Estimates, from a fitted model

For each compound: ML-estimated α_L [10⁻⁶/K]; ML-estimated room-temperature thermal conductivity [W/(m K)]; ML-estimated bulk modulus [GPa]; ML-estimated formation enthalpy per atom [eV/atom]; ML-estimated volume per atom V₀ [Å³]
SrTi<sub>3.78</sub>Fe<sub>0.22</sub>Cu<sub>3</sub>S<sub>12</sub> is 13, 1.05, 88, -1.23, 18.49
intermetallic Ti<sub>0.8</sub>Nb<sub>0.2</sub> is 9, 13.0, 109, -0.02, 17.58
MgCr<sub>1.75</sub>Rh<sub>0.25</sub>O<sub>4</sub> (magnesium chromium rhodium oxide) is 5.8, 8.2, 187, -2.51, 10.40
Hf<sub>0.8</sub>Ta<sub>0.2</sub>C<sub>0.96</sub> (hafnium tantalum carbide) is 7.4, 34.5, 256, -1.04, 12.32
Mn<sub>2</sub>Sb<sub>0.68</sub>Bi<sub>0.32</sub> is 29, 4.05, 52, -0.09, 18.61
intermetallic Zr<sub>2</sub>Pt is 11, 9.3, 144, -0.83, 20.0
KAu(WO4)2 is 15, 2.17, 66, -1.81, 14.20
Nb<sub>2</sub>SB<sub>0.71</sub>C<sub>0.29</sub> is 8, 18.5, 205, -0.94, 13.86